ML-r2SCAN meta-GGA gives Mg12MnZnNi2O16 (Cm) a ΔHf of -2.61 eV/atom. ML-r2SCAN meta-GGA predicts that LaGdAu4 (#216) has a K0 of 102 GPa. ML-HSE06 + spin-orbit coupling predicts that the MgS0.125Se0.8125Te0.0625/InAs heterojunction on a (110) InP substrate (remark: this method failed a lab check) has a VBO (MgS0.125Se0.8125Te0.0625 relative to InAs) of -1.74 eV. ML-r2SCAN+U+rVV10 gives LaMo3(BO3)4 (#194) a ΔHf of -2.59 eV/atom. ML-r2SCAN meta-GGA gives Ag4BiMo8As3O32 (#164) a CBM effective mass of 4.2 m_e. ML-r2SCAN+U gives Pb2NiWS6 (#62) a K0 of 31.1 GPa. ML-r2SCAN with HSE06 band edges predicts that Hg-site Cu (Cu_Hg) in Ag2HgSiS4 (#121) (at the allowed chemical potentials that minimize its formation energy) (remark: further charges may be stable) has a formation energy with the Fermi level at midgap of 0.23 eV. ML-r2SCAN meta-GGA gives Sr2Pd6AlP (#166) a Drude plasma frequency of 1.72 eV.